Machine-learning estimates, not calculations

| Compound | Theory | Separation work [J/m2] |
|---|---|---|
| tetragonal Zr₃GeO₈ (001) on a cubic SrF₂ (111) substrate | estimated r²SCAN+rVV10 | 1.13 |